formula & symmetry & system & theory & remark & result \\
\hline
NaBi2PaS6 & R3 & (02-21) surface & ML-r²SCAN+rVV10 & - & IP 5.60 eV \\
Mg4ZnSe5 & R3m & P on Se's site & an ML model of the study of a defect (r²SCAN+rVV10, against HSE06's band edges) & further charges may be stable & ΔE_f of the defect at midgap under optimal growth conditions for its formation 1.26 eV \\
Ti2AlN/AlSb(001) & - & - & ML-DFT (r2SCAN) & - & interfacial energy σ 0.47 J/m² \\
YB2/ZnS(001) & - & - & ML-r²SCAN with HSE06 band edges & this method failed a lab check & n-type Schottky barrier 0.98 eV \\